Rough figures, taken from calculations and perturbed at random.

Based on approximate DFT-HSE06, the segregation energy from bulk In0.25Ga0.75N for the chlorine interstitial at the interface between In0.25Ga0.75N and the GaN(0001) substrate (2.85×10¹⁴ per cm²) is estimated at about -0.26 eV.
The approximate DFT-HSE06 value of the binding energy (Ga_{Ge}× + N_{O}•••• -> (Ga_{Ge}–N_{O})••••, positive = bound) for N at the O position adjacent to Ga at the Ge position in rutile GeO2 (P42/mnm) (remark: Ga_Ge–N_O(+4) may not be converged; the host may rearrange around N_O(+4)) is about 3.3 eV.
Density functional theory with approximate DFT-r2SCAN puts the dopant–vacancy binding energy (positive for a bound pair) for vacancy-mediated vanadium diffusion on the Ni sublattice in fcc Ni at about 0.00 eV.
Our approximate DFT-HSE06 estimate of the binding energy (Fermi level at the conduction band minimum, positive = bound) for Ga on Ge's site next to Si on Ge's site in rutile GeO2 (P42/mnm) is about 0.4 eV.
Checked the approximate DFT-HSE06 (4+/+) charge transition level above the VBM for N at the O position adjacent to In at the Ga position in β-Ga2O3 (C2/m) (remark: In_Ga–N_O(+4) can rearrange into a lower defect; In_Ga–N_O(+4) has rearranged away from the named sites; In_Ga–N_O(+4) may not be converged; the host may rearrange around In_Ga–N_O(+4)) and got about 0.34 eV.
For migration of the Si_{W}–V_{W} pair in bcc W, the energy of the highest-lying transition state in which the impurity atom moves at the approximate DFT-r2SCAN level of theory is about 0.06 eV.
Approximate r²SCAN+rVV10 with HSE06 band edges predicts the band offset CBM(HfSeS) − CBM(Mo0.75W0.25Te2) for a bilayer with HfSeS on top of MoxW1−xTe2 (x = 0.75) to be -1.19 eV.
At the approximate DFT-r2SCAN level, the interface segregation energy E_seg with respect to bulk Ge for interfacial Na_i in Si0.5Ge0.5/Ge(001) (0.78×10¹⁴ per cm²) (remark: the alloy is an ordered stand-in) is about 0.00 eV.
Note that the approximate DFT-r2SCAN (0/2-) charge transition level above the VBM for Hf at the Si position adjacent to Ge at the Si position in β-Si3N4 is 3.89 eV.
